These calculated values have been blurred a little, so none is exact.

Density functional theory with approximate r2SCAN puts the energy of the lowest-lying structure found with net charge +2 and pair distance 4.37 Å, referenced to the closest pair for a Si atom occupying an Al lattice site adjacent to a Zr atom occupying an Al lattice site in aluminum nitride (AlN) at about -0.13 eV.
Here the binding energy E<sub>b</sub> for Fermi level at the host's own trapped hole's level (energy cost of separating the pair) for Hf on Ge's site next to a vacancy of O in alpha-quartz GeO2 (P3121) is given by approximate HSE06 as about 1.0 eV.
The approximate HSE06 number for the metastable trap depth E<sub>c</sub> − E<sub>t</sub> (0/-1) of an Y atom occupying a Hf lattice site adjacent to a Cu interstitial in baddeleyite-type hafnium oxide is about 0.24 eV.
For CoSi2 on Si(001), with segregated Sr (remark: this method failed its lab check), approximate r2SCAN with HSE06 band edges gives the n-type Schottky barrier height as about 0.29 eV.
According to approximate r2SCAN+rVV10 with HSE06 band edges, the VBO (As<sub>2</sub>Se<sub>3</sub> relative to GaSb) for monoclinic As<sub>2</sub>Se<sub>3</sub>(010) on cubic GaSb(110) equals about -0.9 eV.
Estimated binding energy E<sub>b</sub> for Fermi level at the host's own trapped hole's level (energy cost of separating the pair) for a W atom occupying a Hf lattice site adjacent to an O vacancy in m-hafnium oxide (approximate HSE06): -1.0 eV.
Density functional theory with approximate HSE06 puts the trap level E<sub>t</sub> − E<sub>v</sub> (+1/0) for a F atom occupying an O lattice site adjacent to a Ti atom occupying a Hf lattice site in hafnon (hafnium silicate) at 2.87 eV.
What does approximate r2SCAN+rVV10 with HSE06 band edges give for the CBO (CH relative to GaS) of CH/GaS bilayer? 2.94 eV.
The approximate r2SCAN+rVV10 with HSE06 band edges result for the VBO (CoAsS relative to InN) of orthorhombic CoAsS(010) on hexagonal InN(10-10) is -0.02 eV.
According to approximate r2SCAN+rVV10 with HSE06 band edges, the p-type Schottky barrier height for Im-3m Fe(110) on P213 ZrOS(110) (remark: this method failed a lab check: a barrier's change between two metals on one substrate) equals 2.5 eV.
The table lists the approximate r2SCAN trap level E<sub>t</sub> − E<sub>v</sub> (+1/0) for a F atom occupying a C lattice site adjacent to a Ti atom occupying a Si lattice site in 4H-silicon carbide as 1.12 eV.
The approximate HSE06 number for the metastable trap depth E<sub>c</sub> − E<sub>t</sub> (-1/-2) of Ca on La's site next to a vacancy of Al in rhombohedral LaAlO3 (R-3c) is 4.29 eV.
